Learned estimates of DFT results for possibly hypothetical materials (not first-principles results).

Calculations on cubic Ir16 Sc6 Si7 in Fm-3m with ML-DFT-r2SCAN (remark: without LO-TO splitting) yield a highest zone-center phonon of 471 cm-1.
With ML-DFT-r2SCAN, we obtain for triclinic Ce8 Nb1 O6 in P-1 (remark: without LO-TO splitting) a highest zone-center phonon of 408 cm-1.
With ML-DFT-r2SCAN, we obtain for orthorhombic Cu2 Hf1 S8 Sb3 in Pmna (remark: without LO-TO splitting) a highest zone-center phonon of 364 cm-1.
Calculations on CaC2O4·3H2O in P-1 with ML-r²SCAN+rVV10 (remark: without LO-TO splitting) yield a highest zone-center phonon of 3712 cm-1.
Calculations on orthorhombic Bi24 O41 P2 in P222 with ML-DFT-r2SCAN (remark: without LO-TO splitting) yield a highest zone-center phonon of 948 cm-1.
With ML-r²SCAN+rVV10, we obtain for tetragonal Li4 O5 W1 in I4 (remark: without LO-TO splitting) a highest zone-center phonon of 824 cm-1.
Calculations on orthorhombic Ba2 Bi1 Co1 O5 in Pna21 with ML-DFT-HSE06 (remark: without LO-TO splitting) yield a highest zone-center phonon of 696 cm-1.
Calculations on orthorhombic In4 Te3 in Pnnm with ML-DFT-r2SCAN (remark: without LO-TO splitting) yield a highest zone-center phonon of 184 cm-1.
Calculations on orthorhombic Cd1 Sn4 Te8 Zn3 in Pbcm with ML-r²SCAN+rVV10 (remark: without LO-TO splitting) yield a highest zone-center phonon of 184 cm-1.
With ML-r²SCAN+rVV10, we obtain for Te2Se2O3 in P1 (remark: without LO-TO splitting) a highest zone-center phonon of 644 cm-1.
With ML-DFT-r2SCAN, we obtain for monoclinic Al3 Pt1 in C2/c (remark: without LO-TO splitting) a highest zone-center phonon of 395 cm-1.
With ML-DFT-r2SCAN, we obtain for tetragonal Al1 Bi1 O3 in P42/m (remark: without LO-TO splitting) a highest zone-center phonon of 792 cm-1.
With ML-DFT-r2SCAN, we obtain for RaTaAsO6 in P312 (remark: without LO-TO splitting) a highest zone-center phonon of 739 cm-1.
Calculations on monoclinic La1 O9 Zr4 in Cm with ML-DFT-r2SCAN (remark: without LO-TO splitting) yield a highest zone-center phonon of 687 cm-1.
With ML-DFT-r2SCAN, we obtain for monoclinic As2 Ba2 Cu1 O8 in C2/m (remark: without LO-TO splitting) a highest zone-center phonon of 883 cm-1.
Calculations on rhombohedral Bi1 Cl3 in R-3c with ML-DFT-r2SCAN (remark: without LO-TO splitting) yield a highest zone-center phonon of 260 cm-1.
With ML-r²SCAN+rVV10, we obtain for Lu2Ga2Te3Se4 in P-31c (remark: without LO-TO splitting) a highest zone-center phonon of 267 cm-1.
With ML-r²SCAN+rVV10, we obtain for trigonal O in P3121 (remark: without LO-TO splitting) a highest zone-center phonon of 1374 cm-1.
With ML-r²SCAN+rVV10, we obtain for tetragonal Ag2 Ga1 Mn1 Se4 in I-4 (remark: without LO-TO splitting) a highest zone-center phonon of 250 cm-1.
Calculations on trigonal Al1 Fr1 O8 Se2 in P-3m1 with ML-DFT-HSE06 (remark: without LO-TO splitting) yield a highest zone-center phonon of 1042 cm-1.
Calculations on hexagonal Ga3 Li2 Na1 Sn3 in P63mc with ML-DFT-r2SCAN (remark: without LO-TO splitting) yield a highest zone-center phonon of 323 cm-1.
With ML-r²SCAN+rVV10, we obtain for NaAuH3 in P-1 (remark: without LO-TO splitting) a highest zone-center phonon of 2565 cm-1.
With ML-DFT-r2SCAN, we obtain for orthorhombic In1 Y1 in Cmcm (remark: without LO-TO splitting) a highest zone-center phonon of 165 cm-1.
With ML-DFT-r2SCAN, we obtain for triclinic B8 Ca2 S7 Te7 in P-1 (remark: without LO-TO splitting) a highest zone-center phonon of 964 cm-1.